# A fitted model's guesses for real and hypothetical materials

Mn2In2Si (P-3m1), (10-12) surface; ML-r²SCAN; work function φ: 4.21 eV
monoclinic K3BAs2 (C2/c), carbon dopant on an arsenic site; ML-HSE (remark: further charges may be stable); (-1/0) CTL above the VBM: 1.16 eV
tetragonal ScPt2Ge2(1 1 2) slab (P4/nmm); an ML model of the study of adsorption in HSE06+D4 (starting from r²SCAN's structures); E_ads of OH (HSE06+D4): -0.95 eV
a-Ti0.8Ga0.2O1.9 gate dielectric on 4H-SiC; ML-r²SCAN with hybrid band edges (remark: a learned potential made the glass; this method failed a lab check); conduction-band offset (Ti0.8Ga0.2O1.9 minus 4H-SiC): -0.25 eV
tetragonal dinickel boride (101)/rhombohedral MgAl2Se4 (0001) interface; ML-r²SCAN+rVV10 (remark: this method failed a lab check); work of interfacial separation: 0.76 J m-2
orthorhombic V10Zn2Cd2O23 (Pnma); ML-r²SCAN+U+rVV10; bulk modulus B: 122 GPa
trigonal YRhNpO6 (P-31c); ML-r²SCAN; κ_L (avg., isotopically pure, 300 K, r2SCAN-BTE): 8.4 W/m·K
CoAlGaO4 (Pnma); ML-r²SCAN+U; G-modulus: 94 GPa
triclinic NaSr6TiCoO11 (P-1); ML-r²SCAN and HSE06; electronic contribution to the dielectric constant: 4.39
tetragonal MgTiN2(1 0 3) slab (I41/amd); ML-r²SCAN; E_vac − E_VBM: 4.29 eV
amorphous B0.5Ga0.5O0.91N0.39 on 4H-SiC; ML-r²SCAN with hybrid band edges (remark: a learned potential made the glass; this method failed a lab check); conduction-band offset (B0.5Ga0.5O0.91N0.39 minus 4H-SiC): 0.66 eV
hexagonal SrCu2Ga3 (P6/mmm); ML-r²SCAN+rVV10, quasi-harmonic to first order; mean linear thermal expansion coefficient at 300 K from r2SCAN: 18.0 10⁻⁶/K
amorphous Al59Si25P16 oxide; ML-r²SCAN (remark: a learned potential made the glass); static k value: 5.86
AlGaN2 (000-1) covered by VPt; ML-r²SCAN with HSE06 band edges (remark: this method failed a lab check); electron Schottky barrier: 1.97 eV
orthorhombic BiSbO3 (Pna21); ML-r²SCAN; predicted bandgap energy: 2.96 eV
monolayer arsenene on NiAl(110); ML-r²SCAN+rVV10; unrelaxed work of separation W_sep: 1.11 J m-2
orthorhombic Mg3PN (Pnma), 300 K; ML-r²SCAN; lattice contribution to thermal conductivity in the isotopically pure limit: 5.5 W/m·K
Y2IrGe2 (C2/m), (001) surface; ML-r²SCAN; work function φ: 3.39 eV
orthorhombic Ga2PtAu(1 1 0) slab (Pmm2); ML-DFT-LDA; work function φ: 4.76 eV
TiV4Fe5 (P4/mmm), (001) surface; ML-r²SCAN; work function φ: 3.69 eV
ruthenium (0001) on Ti-terminated 312 MAX-structured titanium aluminum carbide 312 (0001); ML-r²SCAN+rVV10 (remark: this method failed a lab check); work of separation (WoS): 5.64 J m-2
orthorhombic YNiGe3 (Cmmm); ML-r²SCAN; room-temperature resistivity: 29.0 μΩ cm
orthorhombic Cs2AgVSe4 (Fddd), neutral silver vacancy, Ag-rich; ML-r²SCAN+rVV10; formation enthalpy: 1.26 eV
iridium (001) on paratellurite-structured tellurium dioxide (100); ML-r²SCAN+rVV10 with HSE06 band edges; electron Schottky barrier: 2.35 eV